Estimated by a model fitted to DFT

compound, system, theory, remark, (0/-1) level measured from the valence band maximum [eV]
bixbyite Y2O3, 1NN complex of one Be atom in place of a host Y atom with one Al atom in place of a host Y atom, ML-predicted HSE06, shallow levels aren't counted, 1.48